# A fitted model's guesses

With ML-r²SCAN+rVV10, we obtain for Fr4PdTe2Br2(110) (Cmmm, No. 65) an ionization potential of 3.30 eV.

Calculations on thallium in rhodium at 400 K with ML-r²SCAN yield an intergranular segregation free energy of -0.84 eV.

Calculations on boron replacing phosphorus in ordered InAs0.25P0.75 (Amm2, No. 38) with ML-HSE (remark: further charges may be stable) yield an E(0/+) - E_VBM of 0.07 eV.

Calculations on Hf2V2C3(31-1) (C2/m, No. 12) with ML-r²SCAN yield a WF of 3.89 eV.

With ML-r²SCAN+rVV10, we obtain for C6H14INiN10O7 (P-1) a shear modulus G of 9.7 GPa.

Calculations on Zn0.6875Cd0.3125S0.8125Se0.1875/GaAs1−xSbx (x = 0.375), coherently strained to (110)-oriented ZnSe with ML-HSE06 + spin-orbit coupling (remark: this method failed a lab check) yield a valence band discontinuity ΔE_v (positive if higher in the first layer) of -1.92 eV.

With ML-r²SCAN, we obtain for Ta15Ge13.2Al3.1O68.7 glass (remark: a learned potential made the glass) an estimated band gap E_g including band-tail states of 3.80 eV.

With ML-HSE, we obtain for La2Pt2O5 (P42/m, No. 84) an estimated band gap E_g of 3.11 eV.

With ML-HSE, we obtain for indium replacing cadmium in ordered Cd0.5Zn0.5Te (P3m1, No. 156) (remark: further charges may be stable) an E(0/+) - E_VBM of 1.67 eV.

With ML-r²SCAN and r²SCAN+rVV10, we obtain for Mg3BiAs (P3m1, No. 156) a low-frequency dielectric constant of 25.2.

With ML-r²SCAN+U, we obtain for CuMg2F6 (P42/mnm) an effective mass of holes of 19.2 m₀.

Calculations on ReCl3 (rhenium(III) chloride) (R-3m, No. 166) with ML-r²SCAN+rVV10 (remark: without LO-TO splitting) yield a highest optical phonon frequency at Γ of 399 cm^-1.

Calculations on Ba2AgBiSn4O12 (Amm2, No. 38) with ML-r²SCANh (remark: without LO-TO splitting) yield a highest optical phonon frequency at Γ of 732 cm^-1.

Calculations on Ga(010)/1L α-In2Se3 (octahedral In down) with ML-r²SCAN+rVV10 yield an unrelaxed work of separation W_sep of 1.82 J/m^2.

With ML-r²SCAN+U, we obtain for K2UO2F4 (C2/m, No. 12) an estimated band gap E_g of 3.30 eV.

With ML-RPBE, we obtain for Sr4Sc3Zn3SiP6(011) (Cmcm, No. 63) a Cl adsorption energy (RPBE) of -2.17 eV.